Formula  Symmetry  System  Method  Remark  Result
ordered InAs0.75P0.25  No. 215  interchange of one As atom and one In atom, charge: 0  ML-r2SCAN  -  energy cost of swapping two nearby atoms 3.00 eV
γ-Nb5Si3  -  -  ML-r2SCAN  -  average linear thermal expansion coefficient at 300 K 6.5 ppm/K
BiNiS3  No. 2  -  ML-r2SCAN+rVV10  -  estimated band gap 0.16 eV
Sn  I41/amd  dilute Ba solute  ML-r2SCAN  -  enthalpy of dissolution of the solute from its elemental form -1.16 eV
PbZr0.25Sn0.75O3–BaHf0.75Ti0.25O3 heterointerface, pseudomorphic on KTaO3(001)  -  -  an ML model of a dielectric-dependent hybrid with spin–orbit coupling  this method failed a lab check  ΔE_c (second layer relative to the first layer) 0.43 eV
LiTlMg6O8  Fm-3m  temperature: 300  ML-r2SCAN  -  isotopically pure average lattice thermal conductivity at 300 K (r2SCAN, BTE) 5.2 W/mK
Nd4Si2O7Te2Se  No. 141  Te-on-Nd antisite defect, Δμ at the growth limit of lowest defect ΔH_f  ML-r2SCAN with HSE06 band edges  further charges may be stable  defect formation energy E^f for a mid-gap Fermi level 2.32 eV
H20C22BrN6ClO2  No. 2  -  ML-r2SCAN+rVV10  -  estimated band gap 2.66 eV
La4Co6SiSn2Ge7(010) slab  No. 38  -  ML-r2SCAN  -  E_surf 1.14 J/m²
Y6Co2Ni  No. 71  -  ML-r2SCAN  -  ΔE_f -0.09 eV/atom
CsGaSi7Te12  No. 1  temperature: 300  ML-r2SCAN+rVV10  -  isotopically pure average lattice thermal conductivity at 300 K (r2SCAN, BTE) 0.241 W/mK
HfGa3 on GaSb (001)  -  -  ML-r2SCAN  -  interfacial energy γ 0.99 J/m²
PdPb2 on AlN (000-1)  -  -  ML-r2SCAN with HSE06 band edges  this method failed a lab check  n-type SBH 3.75 eV
GeO2  P3121  interstitial H  ML-HSE06  further charges may be stable  charge-state transition level (0/+) referenced to the VBM 4.72 eV
Rb6SrF8  No. 225  -  ML-r2SCAN  -  CBM effective mass 0.54 mₑ
amorphous La72Zr28 oxide  -  -  ML-r2SCAN+rVV10  a learned potential made the glass  dens. 6.04 g/cm^3